Hf4VC2As [P-6m2] by ML-r²SCAN -> optical absorption per unit volume of a small spherical particle in water between 400 and 700 nm 15.5 μm²/μm³
Y12Mg2TePd3 [C2/m] by ML-r²SCAN -> optical absorption per unit volume of a small spherical particle in water between 400 and 700 nm 23.6 μm²/μm³
Sr2Ni3PdGe4 [P-4m2] by ML-r²SCAN -> optical absorption per unit volume of a small spherical particle in water between 400 and 700 nm 30.4 μm²/μm³
FeNi7AgTe7 [P-3m1] by ML-r²SCAN -> optical absorption per unit volume of a small spherical particle in water between 400 and 700 nm 20.6 μm²/μm³
Mg2Ag3Zn [Cmmm] by ML-r²SCAN -> optical absorption per unit volume of a small spherical particle in water between 400 and 700 nm 15.4 μm²/μm³
NdTi2Sn3Pd3 [Fmmm] by ML-r²SCAN -> optical absorption per unit volume of a small spherical particle in water between 400 and 700 nm 14.4 μm²/μm³
LiIrIn2 [Fm-3m] by ML-r2SCAN+rVV10 -> optical absorption per unit volume of a small spherical particle in water between 400 and 700 nm 21.7 μm²/μm³
BaSr4Ir [C2/c] by ML-r²SCAN -> optical absorption per unit volume of a small spherical particle in water between 400 and 700 nm 41.2 μm²/μm³
Sr12Al2Ag5Pt5 [Cmmm] by ML-r²SCAN -> optical absorption per unit volume of a small spherical particle in water between 400 and 700 nm 33.6 μm²/μm³
ZrSc2Fe3C [P4_2/mmc] by ML-r²SCAN -> optical absorption per unit volume of a small spherical particle in water between 400 and 700 nm 15.0 μm²/μm³
HfCu5P [P4/mmm] by ML-r²SCAN -> optical absorption per unit volume of a small spherical particle in water between 400 and 700 nm 14.8 μm²/μm³
Gd2Ir5In [Pbam] by ML-r²SCAN -> optical absorption per unit volume of a small spherical particle in water between 400 and 700 nm 11.8 μm²/μm³
Ca6La3NiSb12Pt2 [P6_3mc] by ML-r²SCAN -> optical absorption per unit volume of a small spherical particle in water between 400 and 700 nm 16.3 μm²/μm³
La2Pt3Ga2 [Cmcm] by ML-r²SCAN -> optical absorption per unit volume of a small spherical particle in water between 400 and 700 nm 15.7 μm²/μm³
CaNi2Al3 [P6/mmm] by ML-r²SCAN -> optical absorption per unit volume of a small spherical particle in water between 400 and 700 nm 21.3 μm²/μm³
MnAl2Zn [P4/mmm] by ML-r²SCAN -> optical absorption per unit volume of a small spherical particle in water between 400 and 700 nm 11.5 μm²/μm³